Surrogate-model predictions

| crystal | case | theory | remark | (+2/+1) level relative to the valence band maximum [eV] |
|---|---|---|---|---|
| 4H-carborundum | complex of a Co dopant on a C site and a P dopant on a Si site | surrogate HSE06 hybrid DFT | shallow levels aren't counted | 0.67 |